Estimates, from a fitted model

# ML-estimated highest phonon frequency [cm-1]; ML-estimated Young's modulus [gigapascals]; ML-estimated bulk modulus [GPa]
Ta0.6V0.4C0.98, 700 501 320
HI0.95F0.05, 1900 9.2 6.8
FeRu2O4, 650 154 200
B4Dy3Fe13Ge6Re, 540 220 170
Sb2Mo2CF14, 1100 21.8 15
MgAg3Sn3Bi3S13, 340 54 54
BiSeCl [Pnma, No. 62], 230 31.8 30
Li4Ti4.9Sn0.1O12, 830 179 120
Fe2MoO6, 850 180 170
Bi0.92O0.08, 200 38.7 40
MgCuS2O8, 1300 102 60
Rb2PbBr6, 190 15.4 13
Pr(YO2)3 [C2/c, No. 15], 610 168 150
Ba7Nb4Cd2HgO20, 810 152 130
FeN2TeSe2Cl5, 980 18.1 13
GdI, 120 45.1 33
Cs4CdP2, 340 16.4 15
Ru2CoPdO7, 700 168 190
Li2NdSnSF7, 640 59 51
NbReTe4, 260 55 41
GaSi0.05Ge0.95Te, 360 52 34
Li3Bi2Cl3O9, 880 40.9 32
AuTiO, 500 153 170
Cs4CdBr6, 150 16.1 12